Estimates for ideal, clean interfaces

According to ML-predicted r2SCAN+rVV10, monoclinic TaAs2(10-1) covered by tetragonal SrGa4(103) has a work of separation of 1.3 J/m².
According to ML-predicted r2SCAN+rVV10, Ni(001) on a Si-terminated Mo3Si(110) (A15 type) substrate (remark: this method has passed no lab check, and failed one on pairs that react) has a work of separation of 4.3 J/m².
According to ML-predicted r2SCAN+rVV10, Bi(0001) on a Ta3N5(110) (pseudobrookite type) substrate (remark: this method failed its lab check) has a work of separation of 0.6 J/m².
According to ML-predicted r2SCAN+rVV10, Ca(001) on a BaO(110) (rock salt type) substrate (remark: this method failed a lab check: a work of adhesion's change between two substrates) has a work of separation of 1 J/m².
According to ML-predicted r2SCAN+rVV10, orthorhombic CoAsS(120) covered by rhombohedral SrCN2(01-12) has a work of separation of 0.6 J/m².
At the ML-predicted r2SCAN+rVV10 level, orthorhombic Y3TaO7(110) covered by trigonal CaI2(0001) shows a work of separation of 0.3 J/m².
At the ML-predicted r2SCAN+rVV10 level, orthorhombic OsP2(101) covered by cubic CoO(100) shows a work of separation of 1.3 J/m².
At the ML-predicted r2SCAN+rVV10 level, hexagonal WS2(0001) covered by rhombohedral ScBO3(10-11) shows a work of separation of 0.3 J/m².
At the ML-predicted r2SCAN+rVV10 level, P21212 Pd7Se4(010) on P42/mnm IrO2(101) shows a work of separation of 1.6 J/m².
At the ML-predicted r2SCAN+rVV10 level, tetragonal SrCu2O2(100) covered by orthorhombic BiNbO4(010) shows a work of separation of 1.1 J/m².
At the ML-predicted r2SCAN+rVV10 level, TiSi2(010) [Cmcm] covered by antifluorite Ir2P(100) shows a work of separation of 5.6 J/m².
According to ML-predicted r2SCAN+rVV10, Cmcm YSi(010) on Fm-3m Au(110) has a work of separation of 3.2 J/m².